## C2/m Ga2O3 (100)/R-3m RbDyS2 (10-11)
ML-r2SCAN+rVV10 with HSE06 band edges results
remark: 4f levels left out
barrier height for holes going from Ga2O3 to RbDyS2: -2.05 eV

## Fm-3m MgO(100) on Pna21 MgSiN2(100)
ML-r2SCAN+rVV10 with HSE06 band edges results
barrier height for holes going from MgO to MgSiN2: -1.44 eV

## Fm-3m BaTe(100) on I23 Bi12SiO20(110)
ML-r2SCAN+rVV10 with HSE06 band edges results
barrier height for holes going from BaTe to Bi12SiO20: 1.68 eV

## R3m InSe(0001) on I-42d CaGeN2(110)
ML-r2SCAN+rVV10 with HSE06 band edges results
barrier height for holes going from InSe to CaGeN2: -0.34 eV

## Fm-3m NaCl(100) on I4/m Ba2CaWO6(001)
ML-r2SCAN+rVV10 with HSE06 band edges results
barrier height for holes going from NaCl to Ba2CaWO6: -0.75 eV

## Pm-3m Ca3SnO (110)/P63mc PbI2 (0001) [4H polytype], coincidence cell 2
ML-r2SCAN+rVV10 with HSE06 band edges results
barrier height for holes going from Ca3SnO to PbI2: 2.72 eV

## I-42d CuGaS2 (110)/Pm-3m SrTiO3 (100)
ML-r2SCAN+rVV10 with HSE06 band edges results
barrier height for holes going from CuGaS2 to SrTiO3: 1.89 eV

## Pnma PbCl2 (001)/Fm-3m MgO (100)
ML-r2SCAN+rVV10 with HSE06 band edges results
barrier height for holes going from PbCl2 to MgO: -0.65 eV

## P4/nmm BiOI (001)/P41212 SiO2 (101)
ML-r2SCAN+rVV10 with HSE06 band edges results
barrier height for holes going from BiOI to SiO2: 2.11 eV

## R-3 MgPdF6 (01-12)/P21/c Ag2SiS3 (001)
ML-r2SCAN+rVV10 with HSE06 band edges results
barrier height for holes going from MgPdF6 to Ag2SiS3: -3.16 eV

## R-3m KBiS2(10-14) on C2/c SrAl4O7(100)
ML-r2SCAN+rVV10 with HSE06 band edges results
barrier height for holes going from KBiS2 to SrAl4O7: 1.84 eV

## F-43m AlP (100)/P21/c Ba3As14 (010)
ML-r2SCAN+rVV10 with HSE06 band edges results
barrier height for holes going from AlP to Ba3As14: -0.49 eV

## R-3 MnTiO3 (01-12)/Fd-3m Ca2Ta2O7 (110)
ML-r2SCAN+rVV10 with HSE06 band edges results
barrier height for holes going from MnTiO3 to Ca2Ta2O7: 0.25 eV

## P21/c La2SiO5 (10-1)/Fm-3m PbS (100)
ML-r2SCAN+rVV10 with HSE06 band edges results
barrier height for holes going from La2SiO5 to PbS: -2.81 eV

## P63/mmc GaS (0001)/R-3m Sr3P2O8 (0001)
ML-r2SCAN+rVV10 with HSE06 band edges results
barrier height for holes going from GaS to Sr3P2O8: -0.39 eV

## P4/nmm BiOCl (001)/I-42d CuGaS2 (110)
ML-r2SCAN+rVV10 with HSE06 band edges results
barrier height for holes going from BiOCl to CuGaS2: -2.56 eV

## F-43m SiC (110)/P63/mmc BN (0001), coincidence cell 2
ML-r2SCAN+rVV10 with HSE06 band edges results
barrier height for holes going from SiC to BN: 0.29 eV

## P2/c ZnWO4 (010)/Amm2 BaTiO3 (100)
ML-r2SCAN+rVV10 with HSE06 band edges results
barrier height for holes going from ZnWO4 to BaTiO3: -1.01 eV

## Pnnm RuP2(010) on I-42m NiSi3P4(102)
ML-r2SCAN+rVV10 with HSE06 band edges results
barrier height for holes going from RuP2 to NiSi3P4: -0.91 eV

## Fm-3m CdF2 (110)/I-42d ZnSnAs2 (100)
ML-r2SCAN+rVV10 with HSE06 band edges results
barrier height for holes going from CdF2 to ZnSnAs2: -4.65 eV

## R-3 CaPtF6 (10-11)/P21/c As2Se3 (010)
ML-r2SCAN+rVV10 with HSE06 band edges results
barrier height for holes going from CaPtF6 to As2Se3: -2.77 eV

## C2/c CaAl4O7 (110)/Fm-3m CsF (110), coincidence cell 2
ML-r2SCAN+rVV10 with HSE06 band edges results
barrier height for holes going from CaAl4O7 to CsF: 1.47 eV

## P21/m ZrSe3 (101)/I-42d CuInS2 (110)
ML-r2SCAN+rVV10 with HSE06 band edges results
barrier height for holes going from ZrSe3 to CuInS2: 0.26 eV

## Fm-3m SrCl2 (111)/P4/nmm SnO (001)
ML-r2SCAN+rVV10 with HSE06 band edges results
barrier height for holes going from SrCl2 to SnO: -3.78 eV

## Fm-3m CsF(100) on P4/nmm SrTiN2(001)
ML-r2SCAN+rVV10 with HSE06 band edges results
barrier height for holes going from CsF to SrTiN2: -5.01 eV

## C2/c LiTa3O8 (110)/Cmcm BaZnOS (110)
ML-r2SCAN+rVV10 with HSE06 band edges results
barrier height for holes going from LiTa3O8 to BaZnOS: -2.89 eV

## Pmmm KAuO2 (010)/P-3m1 Ho2O2Se (0001)
ML-r2SCAN+rVV10 with HSE06 band edges results
remark: 4f levels left out
barrier height for holes going from KAuO2 to Ho2O2Se: 0.78 eV

## P63/mmc CuAlO2 (11-20)/P63mc ZnO (11-20)
ML-r2SCAN+rVV10 with HSE06 band edges results
barrier height for holes going from CuAlO2 to ZnO: 1.24 eV

## Ibam Ba2ZnBi2 (010)/P21 Te2O5 (100), coincidence cell 2
ML-r2SCAN+rVV10 with HSE06 band edges results
barrier height for holes going from Ba2ZnBi2 to Te2O5: 2.96 eV

## Fm-3m NaI (100)/Fm-3m NaCl (100)
ML-r2SCAN+rVV10 with HSE06 band edges results
barrier height for holes going from NaI to NaCl: 1.90 eV

## P21/c Ag2SiS3 (10-1)/C2/m In2Ge2O7 (010)
ML-r2SCAN+rVV10 with HSE06 band edges results
barrier height for holes going from Ag2SiS3 to In2Ge2O7: 2.37 eV

## R-3m Sr2NI (10-14)/P63/mmc MoTe2 (0001)
ML-r2SCAN+rVV10 with HSE06 band edges results
barrier height for holes going from Sr2NI to MoTe2: 0.35 eV